Estimated by a model fitted to DFT

Within ML-predicted r²SCAN+rVV10, CrB4 (100) on SrNbO3 (010) is found to have a work of separation of 3.87 J m⁻². NiAl (110) on Mg-terminated MgB2 (0001) (aluminium diboride type) was studied in ML-predicted r²SCAN+rVV10 (remark: this method has passed no lab check, and failed one on pairs that react), where its work of separation equals 2.56 J m⁻². NaMgF3 (101) on La2Sn2O7 (100) was studied in ML-predicted r²SCAN+rVV10, where its work of separation equals 0.94 J m⁻². F-43m ZnS(100) on P2/c ScTaO4(110) was studied in ML-predicted r²SCAN+rVV10, where its work of separation equals 0.78 J m⁻².